Predictions of a model fitted to DFT for possibly hypothetical materials (not simulated directly):

Compound & Space group & Case & Functional & Adsorption energy of H₂O calculated with the r²SCAN functional [eV] \\
\hline
lanthanum thorium gallium germanide La₅Th₃Ga₃Ge₃ & P1̄, #2 & (112)-oriented surface & ML-r²SCAN & -0.99 \\